{"formula": "Ga15Pd5Ru3Au19", "sg": "Pmmm, No. 47", "xc": "ML-DFT-r2SCAN", "transverse wave speed cT [km/s]": 1.62}
{"formula": "Sr2CaOs4SeO16", "sg": "P21", "xc": "ML-DFT-r2SCAN", "transverse wave speed cT [km/s]": 2.09}
{"formula": "Ti4MnGaAl2", "sg": "Pmm2, No. 25", "xc": "ML-DFT-r2SCAN", "transverse wave speed cT [km/s]": 3.45}
{"formula": "La3Ir2Cu2Ge4", "sg": "Immm, No. 71", "xc": "ML-DFT-r2SCAN", "transverse wave speed cT [km/s]": 2.64}
{"formula": "Ac4PdGe2", "sg": "C2/m, No. 12", "xc": "ML-DFT-r2SCAN", "transverse wave speed cT [km/s]": 1.58}
{"formula": "AuF4", "sg": "I41/amd, No. 141", "xc": "ML-DFT-r2SCAN", "transverse wave speed cT [km/s]": 1.44}
{"formula": "ordered PdIn0.5Ga0.5", "sg": "P21, No. 4", "xc": "ML-DFT-r2SCAN", "transverse wave speed cT [km/s]": 2.09}
{"formula": "LuZnTl", "sg": "P-4m2, No. 115", "xc": "ML-DFT-r2SCAN", "transverse wave speed cT [km/s]": 1.95}
{"formula": "Y4LaN5", "sg": "Immm, No. 71", "xc": "ML-DFT-r2SCAN", "transverse wave speed cT [km/s]": 4.22}
{"formula": "SbRhSe", "sg": "P213, No. 198", "xc": "ML-DFT-r2SCAN", "transverse wave speed cT [km/s]": 3.01}
{"formula": "PtTaCr2", "sg": "Fm-3m, No. 225", "xc": "ML-DFT-r2SCAN", "transverse wave speed cT [km/s]": 2.54}
{"formula": "FeTi3Mg2(PO4)6", "sg": "R3, No. 146", "xc": "ML-r2SCAN+U", "transverse wave speed cT [km/s]": 4.32}